Properties predicted by machine learning for possibly hypothetical materials:

Formula & Symmetry & System & Method & Remark & Result \\
\hline
defect chalcopyrite In$_{2}$ZnSe$_{4}$ & - & temperature: 300 & ML-r²SCAN+rVV10 & - & κ$_{L}$ (avg., isotopically pure, 300 K, r2SCAN-BTE) 5.3 W m-1 K-1 \\
hexagonal intermetallic Hf$_{2}$TiPt$_{3}$Y$_{3}$ & P6$_{3}$/mmc, hexagonal & - & ML-r2SCAN & - & shear modulus 37.8 GPa \\
monoclinic HS$_{2}$O$_{5}$ & C2/c, monoclinic & at 300 K & ML-r²SCAN+rVV10 & - & κ$_{L}$ (isotopically pure) 1.41 W m-1 K-1 \\
β-Ga$_{2}$O$_{3}$ (001) with a Sc$_{3}$CoC$_{4}$ overlayer & - & - & ML-r²SCAN with HSE06 band edges & this method failed a lab check & Φ$_{Bn}$ -0.12 eV \\
orthorhombic ordered ZrSn$_{0.5}$Si$_{1.5}$ & Cmcm, orthorhombic & (010) surface plane & ML-r2SCAN & - & work function 4.35 eV \\
triclinic MnTi$_{3}$CaSr$_{3}$Te$_{4}$O$_{20}$ & P-1, triclinic & - & ML-r²SCANh & without LO-TO splitting & highest-frequency Γ mode without LO–TO splitting 814 1/cm \\
tetragonal ordered Zr$_{0.75}$Ti$_{0.25}$O$_{2}$ & I-42m, tetragonal & Ti/Zr site exchange, charge: 0 & ML-r2SCAN & - & formation energy of a close antisite pair 0.33 eV \\
film of Ir (001) on wurtzite-structured GaN (11−20) & - & - & ML-r²SCAN+rVV10 & this method failed a lab check & work of separation W$_{sep}$ 2.86 J m-2 \\
monoclinic Ra$_{2}$Si$_{3}$O$_{8}$ & P2$_{1}$, monoclinic & Al-for-Si substitution, in the growth that favours it most & ML-r²SCAN with HSE06 band edges & further charges may be stable & formation energy with the Fermi level at midgap 0.36 eV \\
P-3m1 La2O3(01-11) on F-43m LiAlSi(110) & - & - & ML-r²SCAN+rVV10 & this method failed a lab check & work of separation W$_{sep}$ 1.23 J m-2 \\
monoclinic intermetallic Sr$_{3}$Ag$_{3}$Au & C2/m, monoclinic & (001) surface plane & ML-r2SCAN & - & r²SCAN ΔE$_{ads}$(O) -1.36 eV \\
1L MoS$_{2}$ contacted by Ta$_{2}$Se & - & - & ML-r²SCAN+rVV10 with HSE06 band edges & this method failed a lab check & Φ$_{Bn}$ 0.15 eV \\
monoclinic gallium titanium oxide Ga$_{2}$Ti$_{2}$O$_{7}$ & C2/m, monoclinic & - & ML-r²SCAN, quasi-harmonic to first order & - & r2SCAN-calculated average linear thermal expansivity at T = 300 K 3.5 ppm/K \\
crystalline HfMgN2 on amorphous ZrO2 with 7 O/nm² between them & - & - & ML-r2SCAN & a learned potential made the glass & unrelaxed interfacial separation energy per unit area 3.64 J m-2 \\
rhombohedral barium molybdenum oxide Ba$_{3}$Mo$_{2}$O$_{9}$ & R-3c, rhombohedral & - & ML-r2SCAN & - & shear modulus 27.3 GPa \\
Ta11W5Bi & P4/nmm & (001) surface & ML-r2SCAN & - & work function 3.99 eV \\